Machine-learning estimates, not calculations

Compound	Theory	Remark	Work of separation [J m⁻²]
monoclinic Nb₆C₅ (111̄) on t-ZrO₂ (101)	estimated r²SCAN+rVV10	this method failed a lab check: work of separation	2